Machine-learning estimates, not calculations

compound  system  functional  migration enthalpy [eV]
polar orthorhombic HfO2  In_int in charge state +3  ML-predicted r2SCAN  2.14